Machine-learning estimates for materials that may not exist:

1. Y2NiGa3 (space group Pmm2): ML-r²SCAN cell volume per atom 19.6 A^3/atom
2. Se5Ta2 (space group C2/m): ML-r²SCAN max. phonon frequency 275 1/cm
3. InSiTe3 (space group R-3m): ML-r2SCAN+rVV10 vibrational contribution to the free energy at 200 K -9.0 meV per atom
4. F4RaSr (space group P4/nmm): ML-r2SCAN + SOC SOC-corrected r2SCAN band gap 6.79 eV
5. HfSb2Y3 (space group I4mm): ML-r²SCAN density of states at the Fermi level with spin-orbit coupling 0.70 per eV per atom
6. TmNi10Ge2 (space group P4/nmm): ML-r²SCAN maximum ρλ over the transport axes 21.1 ×10⁻¹⁶ Ω m²
7. KTe10Zr5 (space group P-1): ML-r2SCAN+rVV10 transverse speed of sound 1.62 km s⁻¹
8. Na2CdCl4 (space group Cmmm): ML-r2SCAN+rVV10 c-axis hole mass mh,c 2.56 m0
9. Ga2MnO6Ti (space group R3): ML-r2SCAN+U hole effective mass mh* in the (001) plane 6.1 m0
10. Mg2O8Te3 (space group P6_3mc): ML-r2SCAN+U largest longitudinal component of the piezoelectric stress tensor in any direction 0.73 C/m²
11. BiCa2O6Sc (space group P2_1/c), temp. 300 K: ML-r²SCAN median relaxation time τ of the heat carriers 9.7 ps
12. LiMnSe3Sr (space group P2_1/m): ML-r2SCAN+rVV10 ε2 at 1.25 eV excluding the intraband (Drude) term 3.42